Machine-learned estimates follow: all values approximate what the named method would give, and none is a calculation or measurement. Some random noise has been added.

The short answer is that the estimated r2SCAN bulk-to-interface segregation energy for sodium at an interstitial site at the interface of Mo$_3$Ge on Ge(001) (remark: an idealized interface) is -1.6 eV.
For a vacancy with one B and three In on neighbouring lattice sites in diamond cubic Si (Fd-3m) (remark: all defects neutral), the total binding energy at the estimated HSE06 level of theory is 5.6 eV.
This section concerns an overlayer of W(110) on ZrN(001) (rock salt structure) with 4.8e14 fluorine atoms per square centimetre at the buried interface (remark: not checked against measurements), whose film-substrate work of separation (including relaxation, with the impurity remaining on the surface where it is more stable) in estimated r2SCAN is 0.63 J m-2.
In the estimated r2SCAN description of Pt(001) deposited over a sheet density of 1.2e15 boron atoms per cm² on SrMoO$_4$(112) (scheelite structure) (remark: not checked against measurements), the impurity-modified work of separation is 0.8 J m-2.
For the complex formed by chromium in an interstitial position and carbon in an interstitial position in diamond cubic silicon, the estimated HSE06 Eb for neutral pair from neutral constituents (positive if bound) is about 1.63 eV.
The estimated HSE06 prediction for the binding energy of the complex for neutral defects (isolated defects minus complex) of Au on Ge's site next to Ba on Ge's site in diamond-cubic Ge (Fd-3m) is 1.5 eV.
In estimated HSE06, the binding energy E_b for neutral pair from neutral constituents (> 0 is attractive) associated with the titanium-tantalum pair (Ti_Si–Ta_i) in elemental silicon-I is 1.7 eV.
Using estimated HSE06, we find that the total vacancy-dopant binding energy for a monovacancy with one P and three N substituted in its first shell in diamond-cubic Ge (remark: all defects neutral) is 7.0 eV.
Next is a substitutional Nb impurity at the In site neighboring a substitutional Sb impurity at the Zn site in InGaZnO4 (indium gallium zinc oxide) (No. 10, an ordered alloy), where estimated HSE06 puts the binding energy (positive if they attract) (between neutral defects) at 0.0 eV.
In the estimated r2SCAN+rVV10 description of Al$_3$Sc(111) on B-terminated HfB$_2$(0001) (aluminium diboride structure) with 1.1e15 atoms/cm² of carbon between them (remark: this method has passed no lab check, and failed one on pairs that react), the relaxed work of separation is 2.1 J m-2.
For the complex binding energy (energy released on pairing) for neutral pair from neutral constituents of the Sc–Cl complex (Sc_i–Cl_As) in cubic boron arsenide, estimated HSE06 yields about 1.92 eV.
Estimated HSE06 | Coᵢ-Nᵢ in diamond-cubic Ge | pair binding energy (positive means attraction) for neutral pair from neutral constituents | 1.61 eV
For a film of Ta(110) on TiSi$_2$(010) (C54 structure) with chlorine impurities at 2.5e14 cm⁻² at the interface (remark: not checked against measurements), the estimated r2SCAN work of separation (relaxed separated slabs minus the joined interface, per unit area, with the impurity on its preferred side) is 2.6 J m-2.
